Machine-learning estimates (not calculations):

an ML model of the study of adsorption in HSE06 (starting from r²SCAN's structures) predicts that the (101) facet of tetragonal HoNiSb₂ (space group P4/nmm) has an adsorption energy of S by HSE06 of -1.8 eV.